Properties predicted by machine learning for known or invented materials (not calculations)

| Crystal | Symmetry | System | Theory | Remark | Result |
|---|---|---|---|---|---|
| V2Ir4Pt6Rh13 | P-4m2 | - | ML-r2SCAN meta-GGA | - | plasma frequency 5.20 eV |
| tetragonal Sr4P2O (001)/orthorhombic SiS2 (100) heterostructure | - | - | ML-r2SCAN+rVV10 with HSE06 band edges | - | ΔEv (Sr4P2O relative to SiS2) 3.05 eV |
| Mo2N/AlGaSb2 (001) contact | - | - | ML-r2SCAN meta-GGA | - | interfacial energy γ 0.81 J m⁻² |
| K3V5O14 | P-1 | temperature: 300 | ML-r2SCAN+rVV10 | - | direction-averaged phonon thermal conductivity of the isotopically pure crystal at 300 K from the Boltzmann transport equation with r2SCAN 0.96 W/m-K |
| Na2AgPdF6 | P1 | - | ML-r2SCAN meta-GGA | - | hole effective mass mh* 3.18 m₀ |
| YAg2Ge2 | P42nm | - | ML-r2SCAN meta-GGA | - | K0 90 GPa |
| MoTa2N | P-3 | - | ML-r2SCAN, quasi-harmonic to first order | - | mean linear thermal expansion coefficient at 300 K from r2SCAN 5.5 ppm/°C |
| Sc8Ag2Ru3Rh5 | Pm | (10-3)-oriented surface | ML-DFT (PBEsol) | - | E_vac − EF 4.08 eV |
| LuTa electrode on HfSiO4, with 4.5 O/nm² at the interface | - | - | ML-r2SCAN meta-GGA | a learned potential made the glass | unrelaxed work of separation 2.68 J m⁻² |
| Cu (111) on B-terminated NbB2 (0001) | - | - | ML-r2SCAN+rVV10 | this method failed a lab check | ideal work of separation 3.47 J m⁻² |
| Ta3V on amorphous SiO2 | - | - | ML-r2SCAN meta-GGA | a learned potential made the glass; this method failed a lab check | metal gate effective work function 4.01 eV |
| amorphous Si42Ti32Nb26 oxide | - | - | ML-r2SCAN+rVV10 | a learned potential made the glass | elastic modulus (E) 70 GPa |
| Ti with Se in solid solution (550 K) | - | - | ML-r2SCAN meta-GGA | - | ΔG_seg (bulk → GB) -0.59 eV |
| single-layer h-BN in contact with HfTe2 | - | - | ML-r2SCAN+rVV10 with HSE06 band edges | this method failed a lab check | φBn 3.75 eV |
| Si1−xGex (x = 0.90625)/Si1−xGex (x = 0.21875) interface grown on Ge(110) | - | - | ML-HSE06 + spin-orbit coupling | this method failed a lab check | ΔEv (Si0.09375Ge0.90625 relative to Si0.78125Ge0.21875) 0.39 eV |
| PbMnO2 | Pnnm | (100)-oriented surface | ML-r2SCAN meta-GGA | - | valence band maximum below the vacuum level 3.78 eV |